Neural-network predictions for possibly hypothetical materials:

Compound	Theory	Remark	Electron barrier from the first layer into the second [eV]
β-Ga₁.₂₅Al₀.₇₅O₃/β-Ga₀.₇₅Al₁.₂₅O₃ heterostructure, (010) orientation, at the in-plane lattice constant of β-Al₁.₅Ga₀.₅O₃	an ML model of a dielectric-dependent hybrid+SOC	this method failed a lab check	0.56
Y₀.₅Bi₀.₅Al₀.₇₅Sc₀.₂₅O₃/SrTi₀.₂₅Sn₀.₇₅O₃ heterostructure, (001) orientation, at the in-plane lattice constant of BiAl₀.₅Sc₀.₅O₃	an ML model of a dielectric-dependent hybrid+SOC	this method failed a lab check	-0.03
AgNbO3/BiScO3 on LaScO3(001)	an ML model of a dielectric-dependent hybrid+SOC	this method failed a lab check	1.17
Sr₀.₅Pb₀.₅Zr₀.₇₅Hf₀.₂₅O₃/LaInO₃ heterostructure, (001) orientation, at the in-plane lattice constant of PbHfO₃	an ML model of a dielectric-dependent hybrid+SOC	this method failed a lab check	-0.07
LaAl0.25In0.75O3/CaSnO3 on AgNbO3(001)	an ML model of a dielectric-dependent hybrid+SOC	this method failed a lab check	-1.38
BaTi0.5Ge0.5O3/LaScO3 on BiIn0.5Y0.5O3(001)	an ML model of a dielectric-dependent hybrid+SOC	this method failed a lab check	2.04
KTa0.75Nb0.25O3/Ba0.5Ca0.5HfO3 on SrSnO3(001)	an ML model of a dielectric-dependent hybrid+SOC	this method failed a lab check	2.30
Ba₀.₅Sr₀.₅Zr₀.₇₅Hf₀.₂₅O₃/Ba₀.₅Ca₀.₅Zr₀.₇₅Ge₀.₂₅O₃ heterostructure, (001) orientation, at the in-plane lattice constant of BaSnO₃	an ML model of a dielectric-dependent hybrid+SOC	this method failed a lab check	0.11